A fitted model's guesses for possibly hypothetical materials (not calculations)

compound	theory	interface energy per unit area [J/m2]
NiGa/SiGe(110) interface	ML-r²SCAN	0.73
TiSb/c-BN(110) interface	ML-r²SCAN	2.92
MoB/InAlAs₂(110) interface	ML-r²SCAN	1.82
TaGe₂/6H-SiC(0001) interface	ML-r²SCAN	2.26